Neural-network predictions (not simulated directly)

ML-r2SCAN run on largely disordered La3Hf on a-HfO2 (remark: a learned potential made the glass) finished: work of separation with slabs frozen at the interface geometry = 3.64 J/m^2
ML-r2SCAN with hybrid band edges run on a-TaYO4/4H-SiC gate stack (remark: a learned potential made the glass; this method failed a lab check) finished: conduction band offset (barrier for electrons) = 0.26 eV
ML-r2SCAN run on monoclinic RbCsSiSe2S (C2/m, No. 12), at T = 300 K finished: lattice contribution to thermal conductivity in the isotopically pure limit = 0.44 W m⁻¹ K⁻¹
ML-r2SCAN run on orthorhombic Y3SeIr (Cmmm, No. 65) finished: bulk modulus B = 74 GPa
ML-r2SCAN run on hexagonal tungsten diselenide (WSe2) (P63/mmc, No. 194), point defect Li_i (remark: further charges may be stable) finished: (+1/0) donor level above the valence band = 1.41 eV
ML-r2SCAN run on amorphous La41Hf35Ba24 oxide (remark: a learned potential made the glass) finished: static dielectric constant = 19.7
ML-HSE06 + spin-orbit coupling run on indium arsenide/InGaSb (In content 43.75%) heterojunction on a (110) GaAs substrate (remark: this method failed a lab check) finished: CBO (In0.4375Ga0.5625Sb − InAs) = 0.37 eV
ML-r2SCAN+rVV10 run on stack of two ScOBr monolayers (remark: this method failed a lab check) finished: work of separation W_sep = 0.213 J/m^2
ML-vdW-DF-cx run on tetragonal Mg8Y3Sr7N8 (P42/m, No. 84) finished: formation enthalpy = -0.78 eV per atom
ML-r2SCAN with HSE06 band edges run on KSi (P-43n), interstitial K, in the growth that favours it most (remark: further charges may be stable) finished: formation energy with the Fermi level at midgap = 0.86 eV
ML-HSE06 + spin-orbit coupling run on aluminum antimonide/InAsP (P content 31.25%) heterojunction on a (001) InAs0.8125P0.1875 substrate (remark: this method failed a lab check) finished: CBO (InAs0.6875P0.3125 − AlSb) = -1.17 eV
ML-r2SCAN+rVV10 with HSE06 band edges run on P42/mnm MoO2(001) on P21/c La2SiO5(010) (remark: this method failed a lab check) finished: Schottky barrier to the conduction band = 2.89 eV
ML-r2SCAN+rVV10 with HSE06 band edges run on hafnium disulfide (0001) [P-3m1] with a Ge2ON2(110) [Cmc21] overlayer finished: VBO (Ge2ON2 − HfS2) = -0.29 eV
ML-r2SCAN+rVV10 run on La3Bi19Se9 (P31m), neutral La vacancy, La-rich finished: E_f = 5.43 eV
ML-r2SCAN+rVV10 run on monoclinic Zn5CaB3Sb3N12 (Pc, No. 7) finished: formation enthalpy = -0.43 eV per atom
ML-r2SCAN run on Cd2SeTe(001)/niobium trialuminide interface finished: interface energy per unit area = 1.10 J/m^2